# Predictions of a model fitted to DFT for materials that may not exist

an ML model of a learned potential gives a-As₀.₅₈Se₀.₁₈Te₀.₁₄Ge₀.₁ a density (d) of 4.7 g/cm³.